| Compound | Space group | Functional | Remark | Result |
|---|---|---|---|---|
| NNb$_{4}$P$_{3}$ | R3m, no. 160 | ML-DFT-r2SCAN | without LO-TO splitting | highest phonon wavenumber at q = 0 (without LO–TO splitting) 544 1/cm |
| Ni$_{2}$Ru$_{6}$Sc$_{3}$ZnZr$_{8}$ | Pmmn, no. 59 | ML-DFT-r2SCAN | - | unscreened plasma frequency 3.09 eV |
| glassy Si$_{0.83}$Sr$_{0.17}$O$_{0.697}$N$_{0.755}$ | - | ML-r2SCAN with HSE06's shift | a learned potential made the glass; this method failed a lab check | predicted Tauc gap energy E$_{T}$ 4.96 eV |
| BaTiO$_{3}$/Sr$_{0.5}$Pb$_{0.5}$TiO$_{3}$ interface, strained to CaTiO$_{3}$ (001) | - | an ML model of a dielectric-dependent hybrid + spin-orbit coupling | this method failed a lab check | hole barrier from BaTiO$_{3}$ into Sr$_{0.5}$Pb$_{0.5}$TiO$_{3}$ -1.05 eV |
| C$_{19}$H$_{16}$N$_{2}$O$_{2}$ | P$\bar{1}$, no. 2 | ML-r2SCAN+rVV10 | - | bulk elastic modulus 13.2 GPa |
| KNbO$_{3}$/Ba$_{0.5}$Pb$_{0.5}$TiO$_{3}$ interface, strained to SrZrO$_{3}$ (001) | - | an ML model of a dielectric-dependent hybrid + spin-orbit coupling | this method failed a lab check | electron barrier from KNbO$_{3}$ into Ba$_{0.5}$Pb$_{0.5}$TiO$_{3}$ 0.27 eV |
| (0 1 0) CIr$_{3}$O$_{6}$ surface | Cmmm, no. 65 | an ML model of the study of adsorption in HSE06 (starting from r2SCAN's structures) | - | E$_{ad}$ of C using HSE06 3.23 eV |
| TiNbFeIr | F-43m | ML-DFT-r2SCAN | - | unscreened plasma frequency 3.58 eV |